Estimates from a network trained on simulations:

When a PrH₂ (111)/ZnSnP₂ (110) stack is calculated with ML-r²SCAN+rVV10 with HSE06 band edges (remark: this method failed a lab check; 4f levels left out), the electron barrier is 0.7 eV.

We ran ML-HSE06 on N₅O₂Sc₅Si (space group P6₃mc, #186) and found that its estimated band gap is 2.1 eV.

When B₆BaF₂Ir₃O₂₄Y₆ (space group P3m1, #156) is calculated with ML-G0W0 with spin-orbit coupling, the estimated band gap is 2.0 eV.

When a-S₀.₆₄Ge₀.₁₈Sb₀.₁Se₀.₀₈ is calculated with ML-r²SCAN+D3 (remark: a learned potential made the glass), the estimated gap without tail states is 2.1 eV.